# A fitted model's guesses for materials that may not exist

We ran ML-hybrid DFT (HSE06) on Ge34S66 glass (remark: a learned potential made the glass) and found that its estimated band gap excluding tail states is 2.97 eV.
When amorphous Si86Dy14 oxide is calculated with ML-hybrid DFT (HSE06) (remark: a learned potential made the glass), the estimated bandgap with tail states is 5.93 eV.
We ran ML-DFT (r2SCAN) on 41.8Al2O3·40Sc2O3·18.2SiO2 glass (remark: a learned potential made the glass) and found that its estimated bandgap with tail states is 4.20 eV.
We ran ML-DFT (r2SCAN) on Si0.89Sc0.06Al0.05O1.274N0.448 glass (remark: a learned potential made the glass) and found that its estimated bandgap with tail states is 3.39 eV.